Surrogate-model predictions

Within estimated r2SCAN+rVV10, a Bi2Ru2O7(100) [Fd-3m]/ZrS(001) [P4/nmm] junction is found to have a work of separation per unit area of 1.66 J m⁻².
a Ru(10-10) [P6_3/mmc]/LiPb(01-12) [R-3m] junction was studied in estimated r2SCAN+rVV10, where its work of separation per unit area equals 2.63 J m⁻².
Within estimated r2SCAN+rVV10, a PtCoO2(01-12) [R-3m]/Y2BiO2(001) [I4/mmm] junction is found to have a work of separation per unit area of 3.07 J m⁻².
a Ru5Si3(010) [Pbam]/V2AlC(0001) [P6_3/mmc] junction was studied in estimated r2SCAN+rVV10, where its work of separation per unit area equals 5.46 J m⁻².